Properties predicted by machine learning

Compound  Symmetry  System  Theory  Remark  Result
Ca5Ta3Sb3S14  C2/m  -  ML-r2SCAN+rVV10  -  shear modulus 23.7 GPa
MgPu₂S₅  Cc  -  ML-r2SCAN+rVV10  -  hole mass 2.11 m_e
Ga₃Hf gate electrode on amorphous ZrO₂  -  -  ML-DFT (r2SCAN)  a learned potential made the glass  unrelaxed work of separation 1.28 J/m²
AcAlO₃  Imma  -  ML-r2SCAN+U  -  mean electron effective mass 0.45 m_e
Na₂Tc₆Ge₄O₂₁ (101̄1) surface  P3m1  from the bulk band edges  ML-DFT (r2SCAN)  -  ionization energy 5.74 eV
La₈Al₇Zn₂₁Ge₄  P4̄m2  neutral La vacancy, at the La-rich extreme  ML-DFT (r2SCAN)  -  formation energy 3.67 eV
Ag₆CoF₁₂ (101̄7) surface  R3̄  -  ML-DFT (r2SCAN)  -  work function 6.54 eV
1L-MoSe₂/Bi(0001)  -  -  ML-r2SCAN+rVV10  -  unrelaxed work of separation 0.29 J/m²
AuSbLa (100) surface  C2/m  -  an ML model of the study of adsorption in HSE06 (starting from r2SCAN+rVV10's structures)  -  adsorption energy of Cl by HSE06 -1.75 eV
Mg₃Mn₂O₈  Cmce  -  ML-r2SCAN+U  -  bulk modulus 125 GPa
MgMn₂S₃  Imm2  S-on-Mn antisite defect  ML-hybrid DFT (HSE06)  further charges may be stable  transition level above valence band (0/-1) 1.87 eV
NaNp₄GaPb₂N₂  P6₃/mmc  -  ML-DFT (r2SCAN)  -  formation energy -0.78 eV/atom
amorphous Si84Mg14Ca2 oxide  -  -  ML-r2SCAN+rVV10  a learned potential made the glass  Young's modulus 71 GPa
Fm-3m Al(110) on I-42d ZnGeP2(110)  -  -  ML-r2SCAN+rVV10  this method failed a lab check  work of separation 1.33 J/m²
amorphous Nb51Te49 oxide  -  -  ML-DFT (r2SCAN)  a learned potential made the glass  static dielectric constant 26.2
amorphous Si53Zr28Ca12Al7 oxynitride with 28% N  -  -  ML-r2SCAN+rVV10  a learned potential made the glass  formation energy -2.65 eV/atom